Calculated results with some random noise added

{"compound": "2H-MoS2", "system": "empty Mo lattice site immediately neighbouring Ti on the Mo sublattice", "method": "approximate HSE06", "energy of the 0/-1 transition above the valence band top [eV]": -0.39}
{"compound": "silicon", "system": "Ni_int in charge state 0", "method": "approximate HSE06", "activation energy for migration (in all three dimensions) [eV]": 0.28}
{"compound": "HfZrO4", "space_group": "Pc", "system": "substitutional lanthanum on the zirconium sublattice next to nitrogen in place of one oxygen atom, an ordered alloy", "method": "approximate HSE06", "transition level above valence band (+2/+1) [eV]": 2.33}
{"compound": "orthorhombic Si2N2O", "system": "nearest-neighbour pair of substitutional F on the O site and a vacant Si site", "method": "approximate HSE06", "remark": "the host may rearrange around F_O–v_Si(+1); v_Si can rearrange into a lower defect", "energy lowering upon pairing, F_O(+1) + v_Si(0) → F_O–v_Si(+1) [eV]": 3.6}